Estimates, from a fitted model

compound | ML-estimated band gap [eV]
NaSc(SO3)2 is 5.65
K3SmAs2O8 is 5.18
NdNaSiS4 is 3.45
Cu1.7Mn0.3P2C12O7 is 2.71
Fe2Be2GeO7 is 2.49
HgAg2GeSeN3 is 1.32
Hf0.186Zr0.744S2 is 1.71
Sm4GeO8 (Pmc21) is 5.01